Calculated results with some random noise added

formula & symmetry & system & theory & remark & result \\
\hline
α-aluminum(III) oxide & - & Y replacing Al adjacent to Zn replacing Al & approximate HSE06 & - & binding energy of the complex for (Y$_{Al}$–Zn$_{Al}$)$^{••}$ from Y$_{Al}^{•}$ + Zn$_{Al}^{•}$ (positive = bound) 0.12 eV \\
monoclinic hafnium(IV) oxide & P2$_{1}$/c & Sc replacing Hf adjacent to Sc replacing Hf & approximate HSE06 & the host may rearrange around Sc_Hf–Sc_Hf(+1); the host may rearrange around Sc_Hf(+1) & binding energy of the complex for (Sc$_{Hf}$–Sc$_{Hf}$)$^{•}$ from Sc$_{Hf}^{×}$ + Sc$_{Hf}^{•}$ (positive = bound) 1.32 eV \\